crystal	symmetry	case	method	remark	result
tetragonal RuO	P41212	point defect V_{O}⁰, O-rich	ML-r2SCAN	-	formation energy 3.47 eV
rhombohedral Ba8Pd3Pt	R-3m	-	ML-r2SCAN+rVV10	-	G 6.5 GPa
orthorhombic Ba2YMnTe5	Cmc21	-	ML-r2SCAN+rVV10	-	incompressibility 32.0 GPa
orthorhombic La4Cu3Ge	Pmm2	-	ML-r2SCAN	-	G 14.2 GPa
monolayer WSSe (Se side down) on a VTe2 electrode	-	-	ML-r2SCAN+rVV10 with HSE06 band edges	this method failed a lab check	barrier height ΦBn 1.49 eV
monoclinic CaIn3Ge4(010)	Pc	-	ML-PBEsol	-	electron work function 4.00 eV
a-B24.1Ba11.6Mg10.6O44.6N9.1	-	-	ML-r2SCAN+rVV10	a learned potential made the glass	elastic modulus 52.0 GPa
monolayer MoTe2 on a Ti(0001) electrode	-	-	ML-r2SCAN+rVV10	-	energy per unit area to separate the interface into unrelaxed slabs 1.61 J/m^2
triclinic NiTi4S8	P-1	Ni_Ti–Ti_Ni double antisite, charge: 0	ML-r2SCAN+U	-	E_f (close antisite pair) 0.64 eV
rhombohedral ThNH	R-3m	-	ML-r2SCAN	-	isotropic average of the lattice thermal conductivity tensor at 300 K without isotopic disorder (phonon Boltzmann equation, r2SCAN meta-GGA) 24.4 W m⁻¹ K⁻¹
rhombohedral AlMg3Sb3	R-3	-	ML-r2SCAN+rVV10	without LO-TO splitting	ω_max(Γ) 289 cm^-1
monoclinic Hf3Zr2N4(100)	C2/m	-	ML-r2SCAN	-	r²SCAN ΔE_ads(H) -1.37 eV
Ba2Sr2As3P3	P-62m	-	ML-r2SCAN+rVV10	-	ΔEf -1.17 eV per atom
orthorhombic Ba10Ga3NiSnAu3(120)	Amm2	-	ML-r2SCAN	-	electron work function 2.30 eV
TiRu3Zn12	P4/mmm	(001) surface	ML-PBEsol	-	surface energy γ 1.52 J/m^2
Cu(001) on LiNbO3(11−20) (lithium niobate structure)	-	-	ML-r2SCAN+rVV10	this method failed a lab check	reversible work per unit area to separate the interface into two free surfaces 0.99 J/m^2